ZrFeTe — ML-estimated band gap: 0.37 electronvolts

BaP₀.₈As₀.₂S — ML-estimated band gap: 2.16 electronvolts

Cs2SnF6 (Fm-3m) — ML-estimated band gap: 8.09 electronvolts